Machine-learning estimates, not calculations

Compound; Space group; Case; Method; Result
zinc-blende AlAs; -; -4 state of Ca(Al) diffusing via V(Al); ML-r2SCAN; migration enthalpy 2.13 eV
AlN; P63mc; As_N–V_N complex, q = -1, wurtzite; estimated r2SCAN; migration enthalpy 4.95 eV
Ge; -; Cl_i in the -1 charge state, diamond-cubic; ML-predicted r2SCAN; migration barrier 1.17 eV
Pt; Fm-3m; vacancy-mediated zirconium diffusion, fcc, on Pt's site, paired with a vacancy of Pt; ML-predicted r2SCAN; migration barrier 1.62 eV
hafnon, HfSiO4; -; +2 state of interstitial Ag; ML-r2SCAN; migration enthalpy 0.29 eV
ZrO2; -; Cu(i) in charge state 0, monoclinic; ML-r2SCAN; migration energy 1.82 eV
GaAs; F-43m; Zr migration by the interstitial mechanism, zinc-blende, charge 0; ML-predicted r2SCAN; long-range migration barrier 1.71 eV
SiC; -; interstitially diffusing Cu carrying total charge +2, 4H; surrogate r2SCAN; migration barrier 1.68 eV
ZrN; Fm-3m; Sn on Zr moving with a neighbouring V_Zr, rock-salt; ML-predicted r2SCAN; activation energy for migration 3.52 eV
Al2O3; R-3c; 0 state of interstitial Mg, corundum; ML-estimated r2SCAN; activation energy for migration 1.98 eV
ZrSiO4; -; Lu_int in charge state +3, zircon-type; ML-estimated r2SCAN; long-range migration barrier 0.89 eV
TaC; -; vacancy-mediated F_Ta (V_Ta partner), rock-salt; surrogate r2SCAN; migration barrier 4.65 eV
TaN; -; vacancy-mediated Zr_N (V_N partner), WC-type; ML-r2SCAN; long-range migration barrier 4.68 eV
Co; P63/mmc; Si on the Co site paired with a Co vacancy, hcp; estimated r2SCAN; migration enthalpy 0.78 eV
GaN; -; Ti_i in charge state 0, wurtzite; ML-HSE06; activation energy for migration 1.96 eV
In0.5Ga0.5As, with In and Ga in alternate (001) planes (the real alloy is mostly random); -; interstitially diffusing Ni carrying total charge +2; ML-estimated HSE06; kinetic barrier to long-range diffusion 0.62 eV
ZnO; P63mc; interstitial boron diffusion, wurtzite, charge -1; ML-estimated r2SCAN; migration barrier 1.35 eV
TiO2; I41/amd; mobile interstitial W in charge state +2, anatase; ML-estimated r2SCAN; migration barrier 1.86 eV
BAs; F-43m; Ru migration by the interstitial mechanism, zinc-blende, charge 0; estimated HSE06; diffusion barrier 1.83 eV
CdTe; F-43m; interstitial Ta atom, q = +3, zinc-blende; estimated r2SCAN; kinetic barrier to long-range diffusion 1.34 eV
GeO2; P42/mnm; N_O-V_O pair in charge state +3, rutile; surrogate HSE06; migration energy 2.34 eV
fluorite-type CoSi2; -; W on Si moving with a neighbouring V_Si; ML-estimated r2SCAN; rate-limiting migration barrier 2.25 eV